Compound	Theory	Remark	Formation energy [eV atom⁻¹]
amorphous germanium-arsenic-tellurium-selenium (24 at.% Ge, 22 at.% As, 45 at.% Te and 9 at.% Se)	ML-r2SCAN+D3	a learned potential made the glass	0.06
amorphous Si₂₁.₂Al₁₆.₂Sr₁.₂O₄₈.₅N₁₂.₉	ML-DFT-r2SCAN	a learned potential made the glass	-2.56
amorphous Ge₂₈.₅Mg₃.₁Ta₂.₄O₆₆	ML-DFT-r2SCAN	a learned potential made the glass	-2.23
amorphous Si₁₆.₈Zr₁₁.₇Al₅.₈O₆₅.₇	ML-DFT-r2SCAN	a learned potential made the glass	-3.12
amorphous silicon-selenium (89 at.% Si and 11 at.% Se)	ML-r2SCAN+D3	a learned potential made the glass	-0.35
amorphous Mg68Si26Ti6 oxide	ML-DFT-r2SCAN	a learned potential made the glass	-2.93
amorphous Si₂₁.₄Mg₉.₄Al₆.₈O₆₂.₄	ML-DFT-r2SCAN	a learned potential made the glass	-2.95
amorphous Si₁₉.₂Mg₁₅.₃Y₄.₇O₆₀.₈	ML-DFT-r2SCAN	a learned potential made the glass	-3.05
amorphous Al₂₇.₈Si₈.₉Mg₁.₉O₆₁.₄	ML-DFT-r2SCAN	a learned potential made the glass	-3.06
amorphous germanium-silicon-arsenic-selenium (8 at.% Ge, 10 at.% Si, 22 at.% As and 60 at.% Se)	ML-r2SCAN+D3	a learned potential made the glass	-0.16
amorphous Ge49Si8Se43	ML-r2SCAN+D3	a learned potential made the glass	-0.09
amorphous Ge44Sb10As37Te9	ML-r2SCAN+D3	a learned potential made the glass	0.03
amorphous (Ti₀.₅₃Si₀.₄₇)O₂	ML-DFT-r2SCAN	a learned potential made the glass	-2.94
amorphous As35Si26S39	ML-r2SCAN+D3	a learned potential made the glass	-0.29
amorphous Si₁₇.₂Al₁₅.₇La₃.₇O₆₃.₄	ML-DFT-r2SCAN	a learned potential made the glass	-3.08
amorphous germanium-arsenic-tellurium-selenium (6 at.% Ge, 44 at.% As, 8 at.% Te and 42 at.% Se)	ML-r2SCAN+D3	a learned potential made the glass	0.00